Estimates, from a fitted model

compound | ML-estimated shear modulus [GPa]
TeCl2 | 8.3
NbTaV | 48.9
SrTe0.97Mo0.03RuO6 | 39.6
NdMnFeO4 | 59
Fe0.99Ga0.01AsO4 | 38.5
Tb2MgI2O7 | 40.4
Fe(AsO3)2 | 73
Rb2MoF6 | 12.7
Co3.58Mn0.42 | 83
La0.92Tb0.08Cl3 | 15.9
Zn0.05Ca0.95F2 | 41.1
Hf2Pd3 | 43.3
MgAu2 | 27.8
P63/mmc Sn0.9Ga0.1 | 14.9
Mn0.01Ni0.99H2O2 | 38.9
Sm2SrGa2O7 | 83